None of the values below was calculated or measured; each is a machine-learned estimate of what the named method would yield. Some random noise has been added.

Based on surrogate HSE06, the defect-defect binding energy for substitutional Cu on the Be site and a vacancy on the Be sublattice on neighbouring sites in wurtzite BeO (remark: all defects neutral) is estimated at about 2.3 eV.
Applied to SiO2 (P3221) with an extra Na atom between lattice sites sitting right next to the Pt interstitial, surrogate HSE06 gives the pair binding energy (energy of the isolated neutral defects minus that of the neutral pair) as 2.1 eV.
For the Mg-on-Si substitution adjacent to the S interstitial in Si3N4 (P63/m), surrogate HSE06 gives the neutral-pair binding energy (positive when the pair is more stable than its separate neutral parts) as 3.03 eV.
The surrogate HSE06 result for the pair binding strength (energy by which the neutral pair lies below its separate neutral constituents) of the first-neighbour pair formed by C occupying one Se site and an extra Ni atom on the monolayer in monolayer WSe2 is 2.5 eV.
Question: For SnO (P4/nmm) containing the Ag_Sn substitutional defect and interstitial Sc as nearest neighbours (remark: all defects neutral), what is the defect-pair binding energy in surrogate HSE06? Answer: about 2.4 eV.
Note that the surrogate HSE06 binding energy (drop in energy from two distant neutral defects to one neutral pair) for the nearest-neighbour configuration of a single C atom replacing Se and a single P atom replacing Se in ZnSe (F-43m) is 0.21 eV.
Surrogate HSE06 | Mn on the W sublattice adjacent to substitutional Sc on the W site in monolayer WS2 | pair binding strength (energy by which the neutral pair lies below its separate neutral constituents) | 1.34 eV
Our surrogate HSE06 estimate of the pair stabilization energy (energy saved by combining two neutral defects into a neutral complex) for an extra Ti atom between lattice sites adjacent to Bi on the N sublattice in bulk hexagonal BN is about 0.43 eV.
Surrogate HSE06 predicts the pair binding energy for the nearest-neighbour configuration of a single Ge atom replacing Ti and Al substituting for Ti in TiO2 (I41/amd) (remark: all defects neutral) to be about 0.7 eV.
For the Ge_C substitutional defect in the first coordination shell of an interstitial C atom in diamond, the neutral-pair binding energy (positive when the pair is more stable than its separate neutral parts) expected from surrogate HSE06 is 0.3 eV.
If surrogate HSE06 is used for the Ta_Zn substitutional defect paired with the V_Zn defect at nearest-neighbour distance in ZnS (F-43m), the resulting binding energy (drop in energy from two distant neutral defects to one neutral pair) is 4.5 eV.
